Estimated by a model fitted to DFT

{"formula": "YCuS₂(100) with a SnF₃(100) overlayer", "xc": "surrogate r2SCAN+rVV10", "separation work [J/m2]": 0.8}
{"formula": "perovskite calcium stannate (001) with a BaMoO₃(110) overlayer", "xc": "surrogate r2SCAN+rVV10", "remark": "this method failed a lab check: work of separation", "separation work [J/m2]": 2.9}